Rough figures, taken from calculations and perturbed at random

Within approximate HSE06, Mg on the Si sublattice directly beside the Si monovacancy in 4H-SiC (remark: Mg_Si–v_Si(+2) can rearrange into a lower defect; Mg_Si–v_Si can rearrange into a lower defect; at or just beyond a band edge in HSE06) is found to have a +2/+1 ionization level above the VBM of 0.14 eV.

Within approximate HSE06, In in place of one Hf atom next to Si on the Hf site in monoclinic HfO2 (remark: some electrons of In_Hf–Si_Hf(-2) may be the host's own) is found to have a -1/-2 thermodynamic level (from VBM) of 4.95 eV.